Q: What does ML-r2SCAN+U give for AuFeF6 (space group R-3)?
A: The first-moment Debye temperature is 506 K.